Estimates, from a fitted model

For each compound: ML-estimated thermal conductivity [W/(m K)]; ML-estimated Debye temperature [K]; ML-estimated formation enthalpy [eV/atom]; ML-estimated modulus of compression [gigapascals]; ML-estimated volume per atom [Å³]
Li2In1.3Ga0.7GeS6 is 2.15 290 -0.95 35.1 22
CuTi1.8Sn0.2S4 is 1.27 350 -1.20 97 18.1
Dy3In2Ga3O12 is 5.4 460 -2.82 167 12.5
Y2HgO4 is 3.20 320 -2.97 124 14.9
HfIrSb (F-43m, #216) is 7.6 270 -1.03 170 20
Ni2BP2 is 28.7 470 -0.42 175 11.3
SbV is 8.8 300 -0.22 84 18.9
Pd2Co12P7 is 3.54 430 -0.55 203 11.6